| Compound | Functional | Remark | ΔEc (Zn0.5625Cd0.1875Mg0.25S0.3125Se0.6875 relative to Zn0.6875Cd0.3125Se) [eV] |
|---|---|---|---|
| interface of Cd0.3125Zn0.6875Se with Zn0.5625Cd0.1875Mg0.25S0.3125Se0.6875 on a (001) Al0.625Ga0.375Sb substrate | ML-HSE06 + SOC | this method failed a lab check | 0.26 |